Surrogate-model predictions

Formula & Space group & System & Theory & Result \\
\hline
BN & F-43m & Pd(i) in charge state 0, zinc-blende & surrogate HSE06 & activation energy for migration 1.07 eV \\
TaC & Fm-3m & Sc migration by the vacancy mechanism, rock-salt, on Ta's site, paired with a vacancy of Ta & surrogate r2SCAN & migration barrier 4.83 eV \\
fluorite CaF2 & - & Si on the Ca site paired with a Ca vacancy in charge state 0 & ML-r2SCAN & activation energy for migration 2.12 eV \\
In2O3 & - & diffusing Si interstitials in the +2 charge state, bixbyite & ML-r2SCAN & long-range migration barrier 1.6 eV \\
ZrO2 & P21/c & diffusing Zn interstitials with charge 0, monoclinic & surrogate r2SCAN & migration barrier 2.17 eV \\
monoclinic HfO2 & - & mobile interstitial Si, q = +2 & ML-estimated r2SCAN & migration enthalpy 2.58 eV \\
Al2O3 & - & C substituting O and migrating via a O vacancy carrying total charge +2, corundum & estimated r2SCAN & migration enthalpy 2.74 eV \\
GeO2 & P3121 & interstitial B atoms carrying total charge -1, α-quartz & ML-estimated r2SCAN & activation energy for migration 2.19 eV \\